Learned estimates of DFT results (not calculations):

ML-r²SCAN run on Ti2GaSbO8 (P2/m) finished: electron effective mass = 1.34 m₀
ML-r²SCAN run on Cu2EuSr2SbO8 (I4/mcm) finished: electron effective mass = 6.2 m₀
ML-r2SCAN+rVV10 run on H21C13N11O12 (R-3m) finished: electron effective mass = 7.7 m₀
ML-r2SCAN+U run on CuLi4SiO6 (C2) finished: electron effective mass = 6.5 m₀
ML-r2SCAN+rVV10 run on layered double perovskite Cs4Sb2CdCl12 finished: electron effective mass = 0.62 m₀
ML-r²SCAN run on InLiRb2F6 (Fm-3m) finished: electron effective mass = 0.63 m₀
ML-r2SCAN+rVV10 run on CdMg2H6 (P-31m) finished: electron effective mass = 0.36 m₀
ML-r²SCAN run on ThSr2F8 (I4/mmm) finished: electron effective mass = 8.6 m₀
ML-r²SCAN run on WBi2O6 (P2/c) finished: electron effective mass = 1.76 m₀
ML-r2SCAN+rVV10 run on SnTl5CsBr12 (P42/m) finished: electron effective mass = 0.96 m₀
ML-r²SCAN run on MgSr2TeO6 (C2/m) finished: electron effective mass = 0.45 m₀
ML-r2SCAN+rVV10 run on C9H14Si4O (P-1) finished: electron effective mass = 3.0 m₀
ML-r2SCAN+rVV10 run on NaRbC6H3F5 (P21) finished: electron effective mass = 2.00 m₀
ML-r2SCAN+rVV10 run on N5H12ClLuO (P21/c) finished: electron effective mass = 0.48 m₀
ML-r²SCAN run on BaSiNi2Ru2F9 (P1) finished: electron effective mass = 12.2 m₀
ML-r2SCAN+U run on Al4Fe2Ge5O18 (Cccm) finished: electron effective mass = 0.44 m₀
ML-r²SCAN run on AcPO3 (P21/m) finished: electron effective mass = 1.22 m₀
ML-r2SCAN+rVV10 run on Pb5GeBr12 (C2/m) finished: electron effective mass = 0.51 m₀
ML-r²SCAN run on BaZrGe2O7 (C2) finished: electron effective mass = 0.51 m₀
ML-r²SCAN run on V2LaCaO6 (Pm) finished: electron effective mass = 1.95 m₀
ML-r2SCAN+rVV10 run on AgFe2Zn14Tl2S18 (Pna21) finished: electron effective mass = 8.3 m₀
ML-r2SCAN+rVV10 run on InAgTlLiS4 (P1) finished: electron effective mass = 0.238 m₀
ML-r2SCAN+rVV10 run on C17H13BrO2 (P21) finished: electron effective mass = 6.9 m₀
ML-r²SCAN run on Li2NiSe2O6 (C2/m) finished: electron effective mass = 3.9 m₀